Estimated by a model fitted to DFT

## cubic VTc (110)/orthorhombic CrB (010) junction
surrogate r2SCAN+rVV10 results
W_sep: 5.7 J/m^2

## interface between Ca (111) and C49-type TiSi2 (001)
surrogate r2SCAN+rVV10 results
remark: this method has passed no lab check, and failed one on pairs that react
W_sep: 1.9 J/m^2

## P-62m SrP(10-10) on Pm-3m BaSnO3(110)
surrogate r2SCAN+rVV10 results
W_sep: 2 J/m^2

## C2/c SrGa4O7(100) on Pnnm RuAs2(010)
surrogate r2SCAN+rVV10 results
W_sep: 1.6 J/m^2

## Pm-3m YbHg(111) on P42/mnm TaO2(100)
surrogate r2SCAN+rVV10 results
W_sep: 1.5 J/m^2

## cubic LaZn (110)/hexagonal LiO (11-20) junction
surrogate r2SCAN+rVV10 results
remark: this method failed a lab check: work of separation
W_sep: 5.7 J/m^2

## hexagonal AlB2 (10-11)/cubic Ir (100) junction
surrogate r2SCAN+rVV10 results
W_sep: 5.1 J/m^2

## Pa-3 PdAs2(110) on P4mm BaTiO3(210)
surrogate r2SCAN+rVV10 results
remark: this method failed a lab check: work of separation
W_sep: 0.9 J/m^2

## Fm-3m Ir(111) on R-3m Ba3As2O8(0001)
surrogate r2SCAN+rVV10 results
remark: this method failed a lab check: work of separation
W_sep: 0.6 J/m^2

## Pm-3m Cu3Au(110) on P4/mmm FePt(100)
surrogate r2SCAN+rVV10 results
W_sep: 4.3 J/m^2

## cubic Ni (110)/tetragonal Bi2O2Se (103) junction
surrogate r2SCAN+rVV10 results
remark: this method failed a lab check: work of separation
W_sep: 1.9 J/m^2

## cubic TiIr3 (110)/tetragonal SnO2 (100) junction
surrogate r2SCAN+rVV10 results
remark: this method failed a lab check: work of separation
W_sep: 2.6 J/m^2

## hexagonal Zn (0001)/rhombohedral PtCoO2 (0001) junction
surrogate r2SCAN+rVV10 results
W_sep: 4.6 J/m^2

## orthorhombic PtGe2 (010)/cubic Al (111) junction
surrogate r2SCAN+rVV10 results
W_sep: 1.9 J/m^2

## cubic Fe3Al (100)/hexagonal KSnAs (10-10) junction
surrogate r2SCAN+rVV10 results
remark: this method failed a lab check: work of separation
W_sep: 2 J/m^2

## hexagonal Ti2AlC (0001)/cubic ScSe (100) junction
surrogate r2SCAN+rVV10 results
W_sep: 2.5 J/m^2

## tetragonal CuMnAs (001)/cubic Si (100) junction
surrogate r2SCAN+rVV10 results
remark: this method failed a lab check: work of separation
W_sep: 3.5 J/m^2

## cubic Cu3VS4 (100)/tetragonal SnO (001) junction
surrogate r2SCAN+rVV10 results
W_sep: 0.7 J/m^2

## hexagonal Pd2Ge (10-10)/cubic HfO2 (110) junction
surrogate r2SCAN+rVV10 results
remark: this method failed a lab check: work of separation
W_sep: 1.3 J/m^2

## I4/mcm Nb5Ge3(110) on R-3c Al2O3(01-12)
surrogate r2SCAN+rVV10 results
remark: this method failed a lab check: work of separation
W_sep: 1.6 J/m^2

## cubic AcH2 (111)/tetragonal TbVO4 (100) junction
surrogate r2SCAN+rVV10 results
remark: this method failed a lab check: work of separation
W_sep: 1.5 J/m^2

## interface between Cu (001) and N-terminated Ti3AlN (001)
surrogate r2SCAN+rVV10 results
remark: this method has passed no lab check, and failed one on pairs that react
W_sep: 2.6 J/m^2

## trigonal HfTe2 (0001)/rhombohedral KDyS2 (0001) junction
surrogate r2SCAN+rVV10 results
remark: this method failed a lab check: work of separation
W_sep: 0.3 J/m^2

## orthorhombic ZrO2 (110)/cubic CaF2 (111) junction
surrogate r2SCAN+rVV10 results
W_sep: 1.1 J/m^2